These calculated values have been blurred a little, so none is exact.

Using approximate r2SCAN+rVV10, we find that the ideal work of separation for HfSe3(001) covered by Mg2Sn(110) is 0.66 J/m^2.
The approximate r2SCAN+rVV10 data give the ideal work of separation for Os(0001) covered by β-MoTe2(001) as about 1.63 J/m^2.
The approximate r2SCAN+rVV10 ideal work of separation for the HfSiO4(101)–Rh(111) interface (remark: this method failed a lab check: a work of adhesion's change between two substrates) is 1.44 J/m^2.
For a system consisting of the Al-terminated Ta2AlC(0001)–In(101) interface, the approximate r2SCAN+rVV10 ideal work of separation is 1.7 J/m^2.
Here the ideal work of separation for R-3m RbTbS2(10-14) on P21/c As2Se3(010) is given by approximate r2SCAN+rVV10 as about 0.02 J/m^2.
Based on approximate r2SCAN+rVV10, the ideal work of separation for AgInSe2(110) covered by hexagonal Co(10-11) (remark: this method failed a lab check: work of separation) is estimated at about 1.74 J/m^2.
Turning to Au(111) on NiSi(111) (MnP structure), the approximate r2SCAN+rVV10 ideal work of separation amounts to 2.3 J/m^2.
At the approximate r2SCAN+rVV10 level, the ideal work of separation for TaO2(100) covered by Pd4Se(110) is 2.0 J/m^2.
Question: For Fd-3m HfMo2(110) on C2/c Pd5B2(100), what is the ideal work of separation in approximate r2SCAN+rVV10? Answer: 4.29 J/m^2.
The approximate r2SCAN+rVV10 prediction for the ideal work of separation of Mg4Ta2O9(0001) covered by LaPd3(111) (remark: this method failed a lab check: work of separation) is 1.31 J/m^2.
Method: approximate r2SCAN+rVV10; property: ideal work of separation; structure: GaSb(110) covered by HfS2(0001); value: about 0.03 J/m^2.
Density functional theory with approximate r2SCAN+rVV10 puts the ideal work of separation for HfS2(0001) covered by Ti(10-10) (remark: this method failed a lab check: work of separation) at about 1.9 J/m^2.
Note on the TaB(111)–Zn(0001) interface: ideal work of separation with approximate r2SCAN+rVV10 is about 2.30 J/m^2.
